Predictions of a model fitted to DFT

ML-r²SCAN gives SrGaBO3F2 in P-62c a shear modulus G of 39.7 GPa.

ML-r²SCAN predicts that Pd2Ge on AlN(10-10) has an interfacial energy of 2.42 J m⁻².

ML-r²SCAN+rVV10 with HSE06 band edges gives F_Se in AlMgYSe4 in Imma (remark: further charges may be stable) a charge-state transition level (+1/0) referenced to the VBM of 1.36 eV.

ML-r²SCAN predicts that the largely disordered Mo3Os/a-HfO2 interface, with 2 interfacial O atoms per nm² (remark: a learned potential made the glass; this method failed a lab check) has an eWF of 4.25 eV.

ML-HSE06 gives Ge24Sb21Se22S33 glass (remark: a learned potential made the glass) a predicted Eg excluding tail states of 2.04 eV.

ML-HSE06 with spin–orbit coupling predicts that In0.6875Al0.3125As0.75Sb0.25/InAs on InP(001) (remark: this method failed a lab check) has a conduction band offset Ec(second layer) − Ec(first layer) of -0.51 eV.

ML-r²SCAN+rVV10 gives a (010) slab of SnLa2O5 in C2/c an ionization potential (IP) of 5.54 eV.

ML-r²SCAN predicts that perovskite-type Rh3TbB (remark: 4f levels left out) has a predicted E_gap of 0.00 eV.